{"compound": "tetragonal Tl3Th5", "space_group": "P4/mmm, No. 123", "method": "ML-r2SCAN meta-GGA", "total density of states (TDOS) at EF [per eV per atom]": 0.93}
{"compound": "tetragonal Ag7V16Hf6", "space_group": "I4/mmm, No. 139", "method": "ML-r2SCAN meta-GGA", "total density of states (TDOS) at EF [per eV per atom]": 0.77}
{"compound": "W5PtIr6", "space_group": "Immm", "method": "ML-r2SCAN meta-GGA", "total density of states (TDOS) at EF [per eV per atom]": 0.479}
{"compound": "rhombohedral SnAg3Zn14Al21Ba21", "space_group": "R-3m, No. 166", "method": "ML-r2SCAN meta-GGA", "total density of states (TDOS) at EF [per eV per atom]": 0.375}